1. RbAl(SO₄)₂ (No. 164): ML-HSE06 estimated E_g 7.6 eV
2. Gd3AuGa2Se8 (I-42d): ML-HSE06 estimated E_g 2.2 eV
3. Li2Al2VCuO6 (P21/c): ML-HSE06 estimated E_g 2.1 eV
4. Ca2MgCdAs2Cl2 (R3m): ML-HSE06 estimated E_g 2.1 eV
5. RaGa₂B₂O₇ (No. 155): ML-HSE06 estimated E_g 5.7 eV
6. Bi₂Te₃O₁₂ (No. 198): ML-HSE06 estimated E_g 3.7 eV
7. strontium calcium cadmium sulfide Sr₆Ca₉Cd₅S₂₀ (No. 31): ML-G0W0 with spin-orbit coupling estimated E_g 3.6 eV
8. Tl₁₈H₁₄ClN₃O₃ (No. 2): ML-HSE06 estimated E_g 1.2 eV
9. intermetallic TiCo₁₄Sn (No. 123): ML-HSE06 estimated E_g 0.0 eV
10. lead rhodium zirconium oxide PbRhZrO₆ (No. 163): ML-HSE06 estimated E_g 0.4 eV
11. calcium zinc zirconium fluoride CaZnZrF₈ (No. 82): ML-HSE06 estimated E_g 8.2 eV
12. Ba₈Li₆Ag₂Sb₃P₅ (No. 2): ML-HSE06 estimated E_g 1.1 eV
13. C₁₈H₁₆Cl₂N₂O₂ (No. 2): ML-HSE06 estimated E_g 3.9 eV
14. indium aluminum iodide InAlI₃ (No. 14): ML-HSE06 estimated E_g 3.1 eV
15. MnPtO₂(OH)₂ (No. 149): ML-HSE06 estimated E_g 2.9 eV
16. sodium iridium nitride Na₂IrN (No. 152): ML-HSE06 estimated E_g 0.2 eV
17. osmium gallium iridium silicide Os₄GaIr₆Si (No. 3): ML-DD-r2SCANH with spin-orbit coupling estimated E_g 0.7 eV
18. Li₂Mn₃SiO₆ (No. 157): ML-HSE06 estimated E_g 2.9 eV
19. Mg3GaAs3 (Pnma): ML-HSE06 with spin-orbit coupling estimated E_g 0.8 eV
20. Sc₄N₃F₃ (No. 199): ML-HSE06 estimated E_g 3.2 eV
21. RaGeO₃ (No. 57): ML-HSE06 estimated E_g 5.2 eV
22. Sc₃Ti₂Ga₁₀Fe₈Te₁₂Au₅ (No. 2): ML-HSE06 estimated E_g 0.3 eV
23. Cs14ZnCd3Se28S11 (Cmm2): ML-HSE06 estimated E_g 2.3 eV
24. AcTlGeP2S7 (Cc): ML-HSE06 estimated E_g 3.2 eV
25. K₃Ni(CO₃)(PO₄) (No. 59): ML-HSE06 estimated E_g 5.4 eV
26. C₆Zr₃GeO₂₀ (No. 111): ML-HSE06 estimated E_g 5.7 eV
27. CaSn₂P₂W (No. 139): ML-HSE06 estimated E_g 0.0 eV
28. GeTh₄Zr₂F₁₂ (No. 2): ML-HSE06 estimated E_g 1.0 eV
29. manganese scandium tungsten oxide Mn₂ScWO₆ (No. 146): ML-PBE0 estimated E_g 2.7 eV
30. lanthanum yttrium cobalt oxide LaY₂CoO₆ (No. 69): ML-DD-RSH-CAM estimated E_g 4.3 eV
31. Ca₁₂H₁₄N₄O₂ (No. 14): ML-HSE06 estimated E_g 3.0 eV
32. barium thorium oxide Ba₂ThO₄ (No. 157): ML-HSE06 estimated E_g 4.5 eV